Rough figures, taken from calculations and perturbed at random

1. 4H-silicon carbide, N diffusing interstitially, q=0, unpaired electrons: 1: approximate r2SCAN meta-GGA ΔEm for migration in the (0 0 1) plane 2.27 eV
2. ordered ferroelectric HZO, Ge diffusing interstitially, q=0: approximate HSE06 hybrid DFT migration energy (Em) parallel to [0 0 1] 1.19 eV
3. orthorhombic yttrium trifluoride, Au diffusing interstitially, q=-1: approximate r2SCAN meta-GGA three-dimensional migration energy 0.51 eV
4. rhombohedral LAO, Na diffusing interstitially, q=+1: approximate r2SCAN meta-GGA three-dimensional migration energy 1.83 eV
5. TiO2 in I41/amd, C migration by the interstitial mechanism, anatase, charge +4: approximate HSE06 hybrid DFT three-dimensional migration energy 1.33 eV
6. C in Fd-3m, Sb migration by the interstitial mechanism, diamond-cubic, charge +1, unpaired electrons: 2: approximate HSE06 hybrid DFT (remark: The final single points moved r2SCAN's barrier by +0.16 eV, so it depends on the k-points, or on which electronic state a run finds; If the spin changes on the way, to 0 unpaired electrons, the barrier in r2SCAN could be as low as 5.20 eV; If the spin changes on the way, to 0 unpaired electrons, the barrier in HSE06 could be as low as 5.27 eV) three-dimensional migration energy 6.31 eV
7. BeO in P63mc, S migration by the vacancy mechanism, wurtzite, on O's site, paired with a vacancy of O, charge 0: approximate r2SCAN meta-GGA (remark: At the highest saddle the closed shell isn't the lowest electronic state) ΔEm for migration in the (0 0 1) plane 5.37 eV
8. LiTaO3 in R3c, Sn migration by the interstitial mechanism, rhombohedral, charge +2: approximate HSE06 hybrid DFT three-dimensional migration energy 3.69 eV